These calculated values have been blurred a little, so none is exact

With approximate HSE, we obtain for the silver–vacancy complex (AgCd–VCd) in sphalerite-type CdTe (remark: Ag_Cd–v_Cd(-3) is lower with its parts further apart; Ag_Cd–v_Cd can rearrange into a lower defect) an association energy (Ag<sub>Cd</sub>′ + V<sub>Cd</sub>′′ -> (Ag<sub>Cd</sub>-V<sub>Cd</sub>)′′′, energy cost of separating the pair) of -0.3 eV.